Machine-learning estimates for materials that may not exist (not first-principles results).

Mg6Pd5HfF36 in C2, (100) surface by ML-r2SCAN => surface energy γ 0.5 J m⁻²
Sr7V(O2)8 in P1, (011) surface by ML-PBEsol => surface energy γ 0.5 J m⁻²